# Surrogate-model predictions for possibly hypothetical materials (not calculations)

When K(110) on C(111) (diamond structure) is calculated with ML-r2SCAN+rVV10, the metal–substrate distance is 2.5 Å.
We ran ML-r2SCAN+rVV10 on the BaO(110)–Fe(110) interface and found that its metal–substrate distance is 2.0 Å.
When Pt(001) on C-ended Ti3AlC(001) (antiperovskite structure) is calculated with ML-r2SCAN+rVV10, the metal–substrate distance is 1.7 Å.
We ran ML-r2SCAN+rVV10 on the ZnWO4(010)–Sn(100) interface and found that its metal–substrate distance is 2.7 Å.
We ran ML-r2SCAN+rVV10 on the AlPO4(10−12)–Sc(0001) interface and found that its metal–substrate distance is 1.2 Å.
We ran ML-r2SCAN+rVV10 on the TiC(110)–Pt(001) interface and found that its metal–substrate distance is 1.6 Å.
When the LiTaO3(10−10)–Pb(111) interface is calculated with ML-r2SCAN+rVV10, the metal–substrate distance is 2.5 Å.
We ran ML-r2SCAN+rVV10 on Pd(111) on HfO2(−111) (baddeleyite structure) and found that its metal–substrate distance is 1.7 Å.
We ran ML-r2SCAN+rVV10 on Pt(001) on Nb-ended NbB2(0001) (aluminium diboride structure) and found that its metal–substrate distance is 2.1 Å.
We ran ML-r2SCAN+rVV10 on the NaCl(110)–Na(110) interface and found that its metal–substrate distance is 2.6 Å.
We ran ML-r2SCAN+rVV10 on the ZnTiO3(0001)–CoAl(110) interface and found that its metal–substrate distance is 1.9 Å.
When the Sc2Si2O7(111)–Mg(0001) interface is calculated with ML-r2SCAN+rVV10, the metal–substrate distance is 1.8 Å.